Estimated by a model fitted to DFT

## Fe3Al2Si4 (001) on Ni (100)
ML-estimated r²SCAN+rVV10 results
ideal work of separation: 4.7 J/m2

## LiH (100) on AlInAs2 (001) [zincblende (100)]
ML-estimated r²SCAN+rVV10 results
ideal work of separation: 0.54 J/m2